Machine-learning estimates, not calculations

[estimated r2SCAN+rVV10] Pm-3m YAg(110) on Pna21 CdP2(010) (remark: this method failed a lab check: work of separation): work of separation = 1.71 J/m2